Rough figures, taken from calculations and perturbed at random

According to approximate HSE06, Ti substituting for Hf as a nearest neighbour of one Ca atom in place of a host Hf atom in m-HfO2 (remark: the host may rearrange around Ca_Hf–Ti_Hf(+1); the host may rearrange around Ca_Hf(0)) has a complex binding energy, Ca_Hf(0) + Ti_Hf(+1) → Ca_Hf–Ti_Hf(+1) of 1.02 eV.
According to approximate HSE06, the 1NN complex of one N atom in place of a host C atom with B at a site normally held by Si in 4H-SiC has a binding energy for E_F pinned at the valence band's top of 0.42 eV.
At the approximate HSE06 level, a nearest-neighbor pair of titanium at an aluminum site and substitutional carbon on the oxygen sublattice in sapphire (Al2O3) shows a binding energy with pair and constituents neutral of 1.76 eV.